Machine-learning estimates, not calculations

ZrSi₂(021)/PtGe(101) stack / ML-predicted r2SCAN+rVV10 / work of separation (WoS): 2.75 J/m^2
Fm-3m HgPo(110) on P3m1 CuScS2(11-20) / ML-predicted r2SCAN+rVV10 (remark: this method failed a lab check: work of separation) / work of separation (WoS): 0.67 J/m^2
SiGe(110)/BP(110) stack / ML-predicted r2SCAN+rVV10 / work of separation (WoS): 2.08 J/m^2
Ga(010) coating on Mo-terminated A15-structured Mo₃Si(110) / ML-predicted r2SCAN+rVV10 (remark: this method has passed no lab check, and failed one on pairs that react) / interfacial cleavage energy: 4.3 J/m^2
CuAl₂(101)/SnO₂(100) stack / ML-predicted r2SCAN+rVV10 (remark: this method failed a lab check: work of separation) / work of separation (WoS): 2.66 J/m^2
Cd(0001) on LaGaO3(100) (orthorhombic perovskite structure) / ML-predicted r2SCAN+rVV10 (remark: this method failed a lab check: a work of adhesion's change between two substrates) / interfacial cleavage energy: 0.66 J/m^2
ZnGa₂Te₄(100)/CaSe(100) stack / ML-predicted r2SCAN+rVV10 / work of separation (WoS): 0.29 J/m^2
Cu₃Ge(001)/BaO₂(001) stack / ML-predicted r2SCAN+rVV10 (remark: this method failed a lab check: work of separation) / work of separation (WoS): 0.73 J/m^2
PbSe(100)/ZrS₂(0001) stack / ML-predicted r2SCAN+rVV10 / work of separation (WoS): 0.37 J/m^2
MoP(101̄1)/MnTe(0001) stack / ML-predicted r2SCAN+rVV10 (remark: this method failed a lab check: work of separation) / work of separation (WoS): 1.45 J/m^2
tetragonal YSi₂(001)/Y₂C₃(110) stack / ML-predicted r2SCAN+rVV10 / work of separation (WoS): 2.05 J/m^2
NiSi₂(111)/Na₂PtO₂(001) stack / ML-predicted r2SCAN+rVV10 (remark: this method failed a lab check: work of separation) / work of separation (WoS): 0.59 J/m^2
V₃B₂(201)/NiTe₂(0001) stack / ML-predicted r2SCAN+rVV10 / work of separation (WoS): 2.11 J/m^2
Au(111)/Ge₄As₂Te₇(0001) stack / ML-predicted r2SCAN+rVV10 (remark: this method failed a lab check: work of separation) / work of separation (WoS): 0.79 J/m^2
R-3m PdCoO2(0001) on R-3m SrSn2As2(0001) / ML-predicted r2SCAN+rVV10 / work of separation (WoS): 2.48 J/m^2
I41md TaP(001) on P-3m1 Pr2O3(0001) / ML-predicted r2SCAN+rVV10 (remark: this method failed a lab check: work of separation) / work of separation (WoS): 2.36 J/m^2